# Surrogate-model predictions for possibly hypothetical materials (not calculations)

## Mn2WGe (Fm-3m)
ML-r²SCAN results
RMS Fermi velocity: 4.16 ×10⁵ m/s

## orthorhombic As2O5(101)/trigonal Se(10-10) heterojunction
ML-r²SCAN+rVV10 with HSE06 band edges results
CBO (As2O5 relative to Se): -0.46 eV

## Ag3HSe2 (R-3m)
ML-r²SCAN shifted to the HSE06 gap results
long-wavelength refractive-index anisotropy: 0.233

## Sb4ScPu3Se8 (Pmn21)
ML-r²SCAN+rVV10 shifted to the HSE06 gap results
α at 589 nm (direct transitions only): 25.2 per μm

## CaBaSi2 (Amm2)
ML-r²SCAN results
position of the reflectivity dip: 581 nm

## LaAs3O9 (P-62m)
ML-r²SCAN results
hole DOS mass m_dh: 7.7 m0

## CsHgH3 (R-3m)
ML-r²SCAN results
electron effective mass including polaronic renormalisation: 0.85 m0

## Zn3MgTe4 (P4/mmm)
ML-r²SCAN+rVV10 results
hole DOS mass m_dh: 1.65 m0

## SrSiAsP (I212121)
ML-r²SCAN results
V/N: 24.1 Å3/atom

## RhNb12Ge3 (Fm-3)
ML-r²SCAN results
imaginary dielectric function ε_2 (interband only) at 0.5 eV: 117

## Zn3PtO2(LaO3)2 (C2/m)
ML-r²SCAN results
E_coh (SOC): 5.00 eV/atom

## ZnCrB4 (Immm)
ML-r²SCAN results
66 component of the elastic stiffness tensor in Voigt notation: 176.7 GPa